Approximate values: calculated results with some random noise added.

The approximate PBE0 result for the trap level Et − Ev (4-/6-) of a carbon–oxygen defect pair (C_Si–O_i) in β-Si3N4 (remark: C_Si–O_i(-4) can rearrange into a lower defect; some electrons of C_Si–O_i(-4) may be the host's own; C_Si–O_i(-4) may not be converged; some electrons of C_Si–O_i(-6) may be the host's own; C_Si–O_i(-6) may not be converged; C_Si–O_i can rearrange into a lower defect) is 6.3 eV.
In approximate HSE06, the segregation energy from bulk AlAs associated with scandium substituted for aluminum or gallium at the interface between AlAs and the GaAs(001) substrate (sheet concentration of 1.56×10¹⁴ atoms/cm²) is 0.04 eV.
Approximate r2SCAN puts the trap level Et − Ev (1+/0) for a strontium–yttrium defect pair (Sr_Hf–Y_Zr) in ordered Hf0.5Zr0.5O2 (Pc, chemically ordered alloy) (remark: the host may rearrange around Sr_Hf–Y_Zr(+1); the host may rearrange around Sr_Hf–Y_Zr(0)) at 0.34 eV.
At the approximate HSE06 level, the trap level Et − Ev (3-/6-) for a nitrogen–silicon defect pair (N_O–Si_Hf) in HfO2 (Pca21) (remark: some electrons of N_O–Si_Hf(-3) may be the host's own; N_O–Si_Hf(-6) may not be converged; some electrons of N_O–Si_Hf(-6) may be the host's own) is 5.99 eV.
Based on approximate r2SCAN+rVV10 with HSE06 band edges, the valence band offset Ev(HfO2) − Ev(YTaO4) for the HfO2(100) (P42/nmc)/YTaO4(001) (P2/c) heterojunction is estimated at about 0.22 eV.
If approximate HSE06 is used for a vacancy of O next to interstitial H in rutile TiO2 (P42/mnm) (remark: sensitive to the host's soft mode; v_O–H_i(+3) may not be converged), the resulting metastable trap depth Ec − Et (3+/2+) is 0.15 eV.
We report the approximate HSE06 energy of an interstitial in Al0.25Ga0.75As away from the interface, relative to the main interface site for the copper interstitial at the interface between Al0.25Ga0.75As and the GaAs(001) substrate (sheet concentration of 1.56×10¹⁴ atoms/cm²) as -0.01 eV.
The approximate HSE06 data give the binding energy of the complex for neutral pair from neutral constituents (positive if bound) for N on O's site next to Si on Al's site in θ-Al2O3 (C2/m) as about 5.01 eV.
The approximate r2SCAN result for the Ea for diffusion of vacancy-mediated tantalum diffusion on the aluminum sublattice in fcc Al (Fm-3m) is about 2.94 eV.
Based on approximate HSE06, the acceptor ionization energy (0/1-) for Al on Hf's site next to a vacancy of O in HfZrO4 (Pc, an ordered alloy) is estimated at about 3.88 eV.
Result for a lutetium–titanium defect pair (Lu_Hf–Ti_Hf) in monoclinic HfO2, approximate PBE0 level, binding energy of the complex for (Lu_Hf-Ti_Hf)²⁻ formed from Lu_Hf¹⁻ + Ti_Hf¹⁻ (positive if bound): -0.08 eV.
In the case of Al0.5625Ga0.4375P0.6875Sb0.3125/Si0.09375Ge0.90625 on Ge(110) (remark: this method failed a lab check: barrier for electrons), the conduction band offset Ec(Si0.09375Ge0.90625) − Ec(Al0.5625Ga0.4375P0.6875Sb0.3125) from approximate HSE06 + SOC is 0.0 eV.
